Estimated by a model fitted to DFT

4H-SiC, silver on the silicon site next to titanium on the silicon site (AgSi–TiSi); ML-estimated HSE06; complex binding energy (> 0 is attractive) for Ag<sub>Si</sub><sup>2-</sup> + Ti<sub>Si</sub><sup>0</sup> ⇌ (Ag<sub>Si</sub>–Ti<sub>Si</sub>)<sup>2-</sup> 0.29 eV
monoclinic HfO2 [P21/c], Sc on Hf's site next to interstitial Cr; surrogate HSE06; complex binding energy (> 0 is attractive) for Sc<sub>Hf</sub><sup>-</sup> + Cr<sub>i</sub><sup>2-</sup> ⇌ (Sc<sub>Hf</sub>–Cr<sub>i</sub>)<sup>3-</sup> -0.2 eV
InGaZnO₄ [P2/m], In vacancy complexed with K on the Zn site, alloy in an ordered configuration; ML-predicted HSE06; complex binding energy (> 0 is attractive) for p-type limit, E<sub>F</sub> = E<sub>v</sub> 2.13 eV
Si-I, substitutional gold dopant next to a substitutional platinum dopant (AuSi–PtSi); ML-HSE06; complex binding energy (> 0 is attractive) for neutral defects 1.48 eV
zircon-type HfSiO<sub>4</sub>, selenium interstitial migration, neutral; ML-estimated r²SCAN; migration barrier 0.41 eV
zinc-blende AlAs, germanium on the aluminum site next to an aluminum vacancy (GeAl–VAl); surrogate HSE06; complex binding energy (> 0 is attractive) for Ge<sub>Al</sub><sup>+</sup> + V<sub>Al</sub><sup>0</sup> ⇌ (Ge<sub>Al</sub>–V<sub>Al</sub>)<sup>+</sup> 0.13 eV
alpha-Al<sub>2</sub>O<sub>3</sub>, lithium on the aluminum site next to manganese at an interstitial site (Li<sub>Al</sub>–Mn<sub>i</sub>); estimated HSE06; complex binding energy (> 0 is attractive) for Li<sub>Al</sub><sup>-</sup> + Mn<sub>i</sub><sup>3+</sup> ⇌ (Li<sub>Al</sub>–Mn<sub>i</sub>)<sup>2+</sup> 3.22 eV
wurtzite GaN [No. 186], arsenic on the nitrogen site next to yttrium on the gallium site (AsN–YGa); ML-estimated HSE06; complex binding energy (> 0 is attractive) for As<sub>N</sub><sup>0</sup> + Y<sub>Ga</sub><sup>0</sup> ⇌ (As<sub>N</sub>–Y<sub>Ga</sub>)<sup>0</sup> -0.37 eV
zircon (ZrSiO<sub>4</sub>), aluminum on the zirconium site next to tellurium on the oxygen site (AlZr–TeO); ML-estimated HSE06; complex binding energy (> 0 is attractive) for p-type limit, E<sub>F</sub> = E<sub>v</sub> 2.81 eV
α-BeO, boron on the beryllium site next to carbon on the beryllium site (BBe–CBe); estimated HSE06; complex binding energy (> 0 is attractive) for B<sub>Be</sub><sup>3-</sup> + C<sub>Be</sub><sup>2-</sup> ⇌ (B<sub>Be</sub>–C<sub>Be</sub>)<sup>5-</sup> 1.38 eV
β-Si3N4 [P63/m], vacancy of N next to a vacancy of Si; ML-estimated HSE06; complex binding energy (> 0 is attractive) for neutral defects 5.27 eV
wurtzite ZnO [P63mc], F on O's site next to interstitial Mn; estimated HSE06; complex binding energy (> 0 is attractive) for F<sub>O</sub><sup>+</sup> + Mn<sub>i</sub><sup>3+</sup> ⇌ (F<sub>O</sub>–Mn<sub>i</sub>)<sup>4+</sup> -1.49 eV
bixbyite In<sub>2</sub>O<sub>3</sub> [No. 206], aluminum on the indium site next to calcium on the indium site (AlIn–CaIn); ML-HSE06 (remark: shallow levels aren't counted); trap level E<sub>t</sub> − E<sub>v</sub> (0/-) 0.99 eV
zinc-blende GaAs [F-43m], As on Ga's site next to Ta on Ga's site; ML-HSE06; complex binding energy (> 0 is attractive) for As<sub>Ga</sub><sup>+</sup> + Ta<sub>Ga</sub><sup>+</sup> ⇌ (As<sub>Ga</sub>–Ta<sub>Ga</sub>)<sup>2+</sup> 0.12 eV
zinc-blende InP [No. 216], aluminum on the indium site next to hydrogen at an interstitial site (Al<sub>In</sub>–H<sub>i</sub>); surrogate HSE06; complex binding energy (> 0 is attractive) for Al<sub>In</sub><sup>0</sup> + H<sub>i</sub><sup>+</sup> ⇌ (Al<sub>In</sub>–H<sub>i</sub>)<sup>+</sup> 0.15 eV
α-quartz SiO<sub>2</sub>, silver on the silicon site next to gallium on the silicon site (AgSi–GaSi); ML-HSE06; complex binding energy (> 0 is attractive) for Ag<sub>Si</sub><sup>-</sup> + Ga<sub>Si</sub><sup>-</sup> ⇌ (Ag<sub>Si</sub>–Ga<sub>Si</sub>)<sup>2-</sup> -0.02 eV
tetragonal SrTiO<sub>3</sub>, lutetium on the strontium site next to magnesium on the titanium site (LuSr–MgTi); surrogate HSE06 (remark: shallow levels aren't counted); trap depth E<sub>c</sub> − E<sub>t</sub> (+/-) 2.66 eV
alpha-quartz GeO<sub>2</sub>, chlorine on the oxygen site next to iron at an interstitial site (Cl<sub>O</sub>–Fe<sub>i</sub>); ML-HSE06 (remark: shallow levels aren't counted); trap depth E<sub>c</sub> − E<sub>t</sub> (+/0) 0.33 eV
cubic Y2O3 [Ia-3], Sn on Y's site next to a vacancy of O; ML-estimated HSE06 (remark: shallow levels aren't counted); trap level E<sub>t</sub> − E<sub>v</sub> (+/0) 3.94 eV
HfZrO4 [Pc], N on O's site next to Zr on O's site, an ordered alloy; surrogate HSE06 (remark: shallow levels aren't counted); trap depth E<sub>c</sub> − E<sub>t</sub> (7+/5+) 4.46 eV
cubic CeO<sub>2</sub>, nitrogen on the oxygen site next to selenium on the oxygen site (NO–SeO); surrogate HSE06 (remark: shallow levels aren't counted); trap level E<sub>t</sub> − E<sub>v</sub> (3+/+) 1.7 eV
LaAlO3 [R-3c], H migration by the interstitial mechanism, rhombohedral, charge +1; ML-estimated HSE06; migration barrier 0.52 eV
GaP [F-43m], Mn migration by the interstitial mechanism, zinc-blende, charge +3; ML-r²SCAN; migration barrier 1.05 eV
zinc-blende SiGe, gallium on the silicon site next to carbon at an interstitial site (Ga<sub>Si</sub>–C<sub>i</sub>), atomically ordered alloy; ML-predicted HSE06; complex binding energy (> 0 is attractive) for Ga<sub>Si</sub><sup>-</sup> + C<sub>i</sub><sup>0</sup> ⇌ (Ga<sub>Si</sub>–C<sub>i</sub>)<sup>-</sup> 0.27 eV
rutile SnO<sub>2</sub>, beryllium on the tin site next to indium on the tin site (BeSn–InSn); ML-estimated HSE06 (remark: shallow levels aren't counted); trap level E<sub>t</sub> − E<sub>v</sub> (+/0) 0.68 eV
cubic BN, sodium on the boron site next to phosphorus on the nitrogen site (NaB–PN); surrogate HSE06; complex binding energy (> 0 is attractive) for E<sub>F</sub> = E<sub>v</sub> + E<sub>g</sub>/2 0.13 eV
Ge [Fd-3m], Ti migration by the vacancy mechanism, diamond-cubic, on Ge's site, paired with a vacancy of Ge, charge +1; ML-r²SCAN; migration barrier 1.41 eV
C [No. 227], substitutional zinc dopant next to nitrogen at an interstitial site (Zn<sub>C</sub>–N<sub>i</sub>); estimated HSE06 (remark: shallow levels aren't counted); trap level E<sub>t</sub> − E<sub>v</sub> (0/-) 2.19 eV
fluorite-type CaF<sub>2</sub>, sulfur interstitial migration, neutral; surrogate HSE06; migration barrier 0.7 eV
anatase TiO<sub>2</sub>, arsenic on the titanium site next to beryllium on the titanium site (AsTi–BeTi); ML-HSE06; complex binding energy (> 0 is attractive) for As<sub>Ti</sub><sup>+</sup> + Be<sub>Ti</sub><sup>+</sup> ⇌ (As<sub>Ti</sub>–Be<sub>Ti</sub>)<sup>2+</sup> 0.39 eV
CdTe [F-43m], Nb migration by the vacancy mechanism, zinc-blende, on Cd's site, paired with a vacancy of Cd, charge -2; estimated HSE06; migration barrier 1.45 eV
beta-Ga<sub>2</sub>O<sub>3</sub> [No. 12], carbon on the gallium site next to silicon on the oxygen site (CGa–SiO); ML-predicted HSE06 (remark: shallow levels aren't counted); trap level E<sub>t</sub> − E<sub>v</sub> (5+/3+) 1.8 eV